Surrogate-model predictions

1. NbO(100)/Sr₂Si(001) stack: surrogate r²SCAN+rVV10 (remark: this method failed a lab check: work of separation) separation work 1.92 J m-2
2. Ta₅Si₃(101)/fcc Co(111) stack: surrogate r²SCAN+rVV10 separation work 4.08 J m-2